Machine-learning estimates, not calculations

Q: What does surrogate r²SCAN+rVV10 give for P-3m1 TiTe2(0001) on Imma Ca3GeO(110) (remark: this method failed a lab check: work of separation)?
A: The work of interfacial separation is 1.07 J m-2.

Q: What does surrogate r²SCAN+rVV10 give for a CuAl (001) [C2/m]/Cr₃C₂ (001) [Pnma] stack?
A: The work of interfacial separation is 3.95 J m-2.

Q: What does surrogate r²SCAN+rVV10 give for a HfC (100) [Fm3̄m]/SrZnF₄ (001) [I4₁/a] stack (remark: this method failed a lab check: work of separation)?
A: The work of interfacial separation is 1.45 J m-2.

Q: What does surrogate r²SCAN+rVV10 give for a Ti₃InN (111) [Pm3̄m]/Be (101̄0) [P6₃/mmc] stack?
A: The work of interfacial separation is 3.63 J m-2.